Output of a DFT surrogate for possibly hypothetical materials.

When RuO₂(110) (P4₂/mnm) on a BaAgSb(101̄2) (P6₃/mmc) substrate is calculated with ML-r2SCAN+rVV10 (remark: this method failed a lab check), the work of separation W_sep is 1.7 J/m2.
We ran ML-r2SCAN+rVV10 on Ru₂Si(001) (Pnma) on an AlP(110) (F4̄3m) substrate (remark: this method failed a lab check) and found that its work of separation W_sep is 2.5 J/m2.
When Pm-3m HfIr3(111) on Fm-3m NbN(100) is calculated with ML-r2SCAN+rVV10 (remark: this method failed a lab check), the work of separation W_sep is 3.5 J/m2.
When Na(100) (Im3̄m) on a BaAgP(101̄0) (P6₃/mmc) substrate is calculated with ML-r2SCAN+rVV10 (remark: this method failed a lab check), the work of separation W_sep is 0.7 J/m2.
When F-43m CdSe(110) on Cmce Ba2PdF6(100) is calculated with ML-r2SCAN+rVV10 (remark: this method failed a lab check), the work of separation W_sep is 0.7 J/m2.
When Pm-3m PbTiO3(100) on Fm-3m PbF2(110), fit 4 is calculated with ML-r2SCAN+rVV10 (remark: this method failed a lab check), the work of separation W_sep is 1.0 J/m2.
We ran ML-r2SCAN+rVV10 on SrSiO₃(101̄) (C2/c) on an AlAs(110) (F4̄3m) substrate (remark: this method failed a lab check) and found that its work of separation W_sep is 0.9 J/m2.
When Ag(100) (Fm3̄m) on a Ga₂O₃(100) (C2/m) substrate is calculated with ML-r2SCAN+rVV10 (remark: this method failed a lab check), the work of separation W_sep is 0.8 J/m2.
We ran ML-r2SCAN+rVV10 on P63/mmc La(0001) on P21/c LaVO4(011) (remark: this method failed a lab check) and found that its work of separation W_sep is 1.7 J/m2.
When In₆S₇(001) (P2₁/m) on a HfGeO₄(001) (I4₁/a) substrate is calculated with ML-r2SCAN+rVV10 (remark: this method failed a lab check), the work of separation W_sep is 0.5 J/m2.
We ran ML-r2SCAN+rVV10 on Cd(0001) (P6₃/mmc) on a SrCN₂(011̄2) (R3̄m) substrate (remark: this method failed a lab check) and found that its work of separation W_sep is 0.5 J/m2.
When Fm-3m Ni(111) on F-43m BeSe(110), fit 2 is calculated with ML-r2SCAN+rVV10 (remark: this method failed a lab check), the work of separation W_sep is 1.4 J/m2.
We ran ML-r2SCAN+rVV10 on Nb(110) (Im3̄m) on a CaTe(100) (Fm3̄m) substrate (remark: this method failed a lab check) and found that its work of separation W_sep is 1.3 J/m2.
When KZnF₃(110) (Pm3̄m) on a NbSb₂(001) (C2/m) substrate is calculated with ML-r2SCAN+rVV10 (remark: this method failed a lab check), the work of separation W_sep is 1.3 J/m2.
We ran ML-r2SCAN+rVV10 on Pt(111) (Fm3̄m) on a Cu₂SiSe₃(010) (Cc) substrate (remark: this method failed a lab check) and found that its work of separation W_sep is 2.2 J/m2.
We ran ML-r2SCAN+rVV10 on GaF₃(011̄2) (R3̄c) on a Li₃As(0001) (P6₃/mmc) substrate (remark: this method failed a lab check) and found that its work of separation W_sep is 1.1 J/m2.
We ran ML-r2SCAN+rVV10 on PtSe₂(0001) (P3̄m1) on a CoSi₂(111) (Fm3̄m) substrate (remark: this method failed a lab check) and found that its work of separation W_sep is 0.8 J/m2.
When GdAlO₃(001) (Pnma) on a CsH(111) (Fm3̄m) substrate is calculated with ML-r2SCAN+rVV10 (remark: this method failed a lab check), the work of separation W_sep is 0.5 J/m2.
We ran ML-r2SCAN+rVV10 on GaP(110) (F4̄3m) on an YRh₂(110) (Fd3̄m) substrate (remark: this method failed a lab check) and found that its work of separation W_sep is 2.7 J/m2.
When Fm-3m CaF2(111) on Pnma GdScO3(100) is calculated with ML-r2SCAN+rVV10 (remark: this method failed a lab check), the work of separation W_sep is 1.3 J/m2.
We ran ML-r2SCAN+rVV10 on I41/amd TiO2(101) on Fm-3m Cu(100), fit 3 (remark: this method failed a lab check) and found that its work of separation W_sep is 1.1 J/m2.
When Ni₃Sn₄(001) (C2/m) on a CaWO₄(001) (I4₁/a) substrate is calculated with ML-r2SCAN+rVV10 (remark: this method failed a lab check), the work of separation W_sep is 0.5 J/m2.
When Cmcm Pd3Te2(010) on I4mm BaSrTi2O6(110) [perovskite (100)] is calculated with ML-r2SCAN+rVV10 (remark: this method failed a lab check), the work of separation W_sep is 1.0 J/m2.
When Fm-3m ScN(100) on P-1 CaGe2O5(10-1) is calculated with ML-r2SCAN+rVV10 (remark: this method failed a lab check), the work of separation W_sep is 1.3 J/m2.
We ran ML-r2SCAN+rVV10 on P-31m SrSb2O6(11-20) on Pm-3m RbAu(110) (remark: this method failed a lab check) and found that its work of separation W_sep is 1.1 J/m2.
We ran ML-r2SCAN+rVV10 on Fe(110) (Im3̄m) on an Ag₂O(110) (Pn3̄m) substrate (remark: this method failed a lab check) and found that its work of separation W_sep is 3.4 J/m2.
We ran ML-r2SCAN+rVV10 on LaRh(010) (Cmcm) on a Cu₂O(110) (Pn3̄m) substrate (remark: this method failed a lab check) and found that its work of separation W_sep is 2.8 J/m2.
When Pm-3m HfRu(111) on P63/mmc WS2(0001) is calculated with ML-r2SCAN+rVV10 (remark: this method failed a lab check), the work of separation W_sep is 1.6 J/m2.
We ran ML-r2SCAN+rVV10 on Pm-3m KZnF3(110) on I-42d ZnSnAs2(110) (remark: this method failed a lab check) and found that its work of separation W_sep is 0.8 J/m2.
When Pm-3m Na3OCl(110) on R-3m RbTmS2(0001) is calculated with ML-r2SCAN+rVV10 (remark: this method failed a lab check), the work of separation W_sep is 0.9 J/m2.
When Ca(111) (Fm3̄m) on a TiGa₃(112) (I4/mmm) substrate is calculated with ML-r2SCAN+rVV10 (remark: this method failed a lab check), the work of separation W_sep is 1.9 J/m2.
When Ti(0001) (P6₃/mmc) on a Li₂O(111) (Fm3̄m) substrate is calculated with ML-r2SCAN+rVV10 (remark: this method failed a lab check), the work of separation W_sep is 0.9 J/m2.